| compound | functional | remark | formation energy [eV/atom] |
|---|---|---|---|
| amorphous Ge44Ba29La27 oxide | ML-r2SCAN+rVV10 | a learned potential made the glass | -2.76 |
| Si₂₀.₈La₁₃.₆B₁.₄O₆₄.₂ glass | ML-r2SCAN+rVV10 | a learned potential made the glass | -3.30 |
| Si₂₃.₅Al₁₁.₁Sr₆.₆O₃₅.₉N₂₂.₉ glass | ML-r2SCAN+rVV10 | a learned potential made the glass | -2.33 |
| lanthanum-antimony-selenium-sulfur glass (14 at.% La, 44 at.% Sb, 19 at.% Se and 23 at.% S) | ML-r2SCAN+rVV10 | a learned potential made the glass | -0.59 |
| Si₂₁.₆P₈.₇Al₁.₉O₆₇.₈ glass | ML-r2SCAN+rVV10 | a learned potential made the glass | -2.78 |
| Al₂₅.₁Mg₂₂.₃O₃₇.₉N₁₄.₇ glass | ML-r2SCAN+rVV10 | a learned potential made the glass | -2.51 |
| amorphous Sn73Se14Ga13 oxide | ML-r2SCAN+rVV10 | a learned potential made the glass | -1.71 |
| In₁₇.₈Sn₁₆.₇Ge₁.₈O₆₃.₇ glass | ML-r2SCAN+rVV10 | a learned potential made the glass | -1.77 |
| amorphous P53Si47 | ML-r2SCAN+rVV10 | a learned potential made the glass | -0.04 |
| amorphous Nb62Bi21O17 oxide | ML-r2SCAN+rVV10 | a learned potential made the glass | -2.56 |
| amorphous Ti61Co34Si5 oxide | ML-r2SCAN+rVV10 | a learned potential made the glass | -2.86 |
| amorphous Al46B31P23 oxide | ML-r2SCAN+rVV10 | a learned potential made the glass | -2.80 |
| non-crystalline zirconium-titanium-silicon (53 at.% Zr, 27 at.% Ti and 20 at.% Si) | ML-r2SCAN | a learned potential made the glass | -0.27 |
| amorphous Ag59Zr41 oxynitride with 33% N | ML-r2SCAN+rVV10 | a learned potential made the glass | -1.77 |
| Si₁₈Te₇.₇Ti₇.₇O₆₆.₇ glass | ML-r2SCAN+rVV10 | a learned potential made the glass | -2.60 |
| amorphous Si11Sb7Te82 | ML-r2SCAN+rVV10 | a learned potential made the glass | 0.07 |
| SiN₀.₇₈₆ glass (mass density 2.281 g cm⁻³) | ML-r2SCAN+rVV10 | a learned potential made the glass | -0.63 |
| non-crystalline iron-nickel-cobalt-phosphorus (33 at.% Fe, 33 at.% Ni, 24 at.% Co and 10 at.% P) | ML-r2SCAN | a learned potential made the glass | -0.05 |
| arsenic-antimony-selenium glass (19 at.% As, 27 at.% Sb and 54 at.% Se) | ML-r2SCAN+rVV10 | a learned potential made the glass | -0.11 |
| Ta₁₅.₁Bi₁₀.₃Ti₃.₈Nb₂.₉O₆₇.₉ glass | ML-r2SCAN+rVV10 | a learned potential made the glass | -2.63 |
| Hf₃₅.₄Si₃.₁O₃₀.₈N₃₀.₈ glass | ML-r2SCAN+rVV10 | a learned potential made the glass | -2.64 |
| Ti₁₅.₂Ge₁₀.₁Zn₉.₄Ta₁.₄O₆₃.₈ glass | ML-r2SCAN+rVV10 | a learned potential made the glass | -2.47 |
| SiB₀.₂₅₅C₀.₈₇₂ glass (mass density 1.547 g cm⁻³) | ML-r2SCAN+rVV10 | a learned potential made the glass | 0.39 |
| niobium-silicon-sulfur glass (58 at.% Nb, 31 at.% Si and 11 at.% S) | ML-r2SCAN+rVV10 | a learned potential made the glass | -0.52 |
| amorphous La43Al35Hf22 oxide | ML-r2SCAN+rVV10 | a learned potential made the glass | -3.60 |
| Mg₃₃.₈Zn₁₂.₃Na₅.₁O₄₈.₇ glass | ML-r2SCAN+rVV10 | a learned potential made the glass | -2.40 |
| germanium-tellurium-selenium glass (37 at.% Ge, 4 at.% Te and 59 at.% Se) | ML-r2SCAN+rVV10 | a learned potential made the glass | -0.17 |
| amorphous In57Ga38Zn5 oxide | ML-r2SCAN+rVV10 | a learned potential made the glass | -1.86 |
| Ge₂₅.₅Bi₉.₄O₆₅.₁ glass | ML-r2SCAN+rVV10 | a learned potential made the glass | -1.63 |
| non-crystalline cobalt-silicon-boron (81 at.% Co, 5 at.% Si and 14 at.% B) | ML-r2SCAN | a learned potential made the glass | 0.02 |
| amorphous Nb18Se82 | ML-r2SCAN+rVV10 | a learned potential made the glass | -0.29 |
| SiN₁.₂₇₃ glass (mass density 2.539 g cm⁻³) | ML-r2SCAN+rVV10 | a learned potential made the glass | -0.94 |